F₆MgNiSr (#163), 300 K by ML-r²SCAN+U → isotopically pure lattice thermal conductivity 4 W/(m K)
ordered Ta₀.₂₅Nb₁.₇₅N₃ (#6) by ML-r²SCAN, quasi-harmonic to first order → mean linear thermal expansion at 300 K by r2SCAN 6 10⁻⁶/K
AgBr₃ClCs₂ (#38) by ML-HSE06 → estimated band gap 1.1 eV
La2AgBSe5 (Cmc21), at 300 K by ML-r²SCAN+rVV10 → isotopically pure lattice thermal conductivity 0.8 W/(m K)
InSe₂Tl₃ (#12), neutral missing Se atom (v_Se), selenium chemical potential at its upper limit by ML-r²SCAN+rVV10 → defect formation energy 2.0 eV
CoNi28BMoW (C2221) by ML-r2SCAN → shear modulus 94 GPa
Au₈Sb (#139) by ML-r2SCAN → estimated band gap 0.0 eV
As₂CaO₆ (#162), Si substituting for As (Si_As) by ML-r²SCAN with HSE06 band edges (remark: further charges may be stable) → transition level above valence band (0/-1) 1.9 eV